Surrogate-model predictions

ML-predicted HSE gives Si on Ga's site next to Ta on Ga's site in zinc-blende GaAs [F-43m] a binding energy (positive if they attract) (Si_Ga(+1) + Ta_Ga(0) → Si_Ga–Ta_Ga(+1)) of 0.09 eV.

ML-estimated HSE gives B$_{i}$ diffusion in ZnO (zinc oxide) (q=+1) a migration barrier of 1.13 eV.